Within ML-DFT (r2SCAN), Rh2Si on a CdTe(001) substrate is found to have a γ_int of 1.1 J/m².

Within ML-DFT (r2SCAN), Sc5Pb3 on an AlGaN2(10-10) substrate is found to have a γ_int of -0.6 J/m².

Within ML-r2SCAN on a learned potential's paths, O vacancy (V(O)) diffusion in Ba2ZnBrClO2 (Cm) (ion charge: -2, path: the easiest) is found to have a migration barrier E_m of 0.5 eV.

Within ML-DFT (r2SCAN), TiSnP6Au6S22 (Pmm2) is found to have a shear modulus of 10 GPa.

a (100)-oriented CaZn2Ga surface (Pnma) was studied in ML-DFT (r2SCAN), where its surface energy equals 1.0 J/m².

Within ML-DFT (r2SCAN), Sb3Hf on an amorphous SiO2 substrate (remark: a learned potential made the glass; this method failed a lab check) is found to have an effective gate work function φ_m,eff of 4.4 eV.

Within ML-DFT (r2SCAN), Mn2FeIr3 (P63/mmc) is found to have a shear modulus of 104 GPa.

Within ML-r2SCAN+rVV10 with HSE06 band edges, Pnma K2SO4(100) on F-43m ScNiBi(110) is found to have a VBO (K2SO4 relative to ScNiBi) of -5.3 eV.